At the ML-r2SCAN+rVV10 level, Y6As5Zn (C2/m) shows an incompressibility of 80 GPa.
At the ML-r2SCAN+rVV10 with HSE06 band edges level, a native tellurium interstitial in CaBi2Te4 (P4/nbm, tetragonal) (remark: further charges may be stable) shows a (+1/0) defect level above the top of the valence band of 0.49 eV.
At the ML-r²SCAN level, Nb and Zr on each other's sites in Zr2NbV2Ag (R3) (charge: 0) shows a ΔE for site exchange of a nearby atom pair of 0.11 eV.
At the ML-r²SCAN level, Pd4CaO3 (I4/mmm, tetragonal) shows an estimated E_g of 0.00 eV.
At the ML-r2SCAN and r2SCAN+rVV10 level, Tl4CdPdCl8 (P4/mmm, tetragonal) shows a static dielectric constant κ of 15.6.
At the ML-r2SCAN+rVV10 level, Ca4Bi2Sb (I-42d, tetragonal) shows a plasma energy of 1.94 eV.
At the ML model of a dielectric-dependent hybrid + SOC level, a β-(InxGa1−x)2O3 (x = 0.25)/β-(AlxIn1−x)2O3 (x = 0.75) heterostructure, (001) orientation, at the in-plane lattice constant of β-AlGaO3 (remark: this method failed a lab check) shows a valence band offset of the first layer with respect to the second layer of 0.40 eV.
At the ML-r²SCAN level, MgGaSn4 (P21/c, monoclinic) shows a rigidity modulus of 13.1 GPa.
According to an ML model of a dielectric-dependent hybrid + SOC, an YxBi1−xLuO3 (x = 0.5)/LaScxLu1−xO3 (x = 0.75) heterostructure, (001) orientation, at the in-plane lattice constant of PrScO3 (remark: this method failed a lab check) has a conduction band offset of the second layer with respect to the first layer of 1.11 eV.
At the ML-r²SCAN level, the interface between Pt2Si and 6H-SiC (000-1) shows a γ_int of 1.35 J m⁻².
According to ML-r²SCAN, ordered Cs0.5Li0.5F (C2/c, monoclinic) has a static dielectric constant κ of 7.3.
According to ML-PBEsol, Dy4O3 (Cmmm, orthorhombic) (remark: 4f levels left out) has an estimated E_g of 0.00 eV.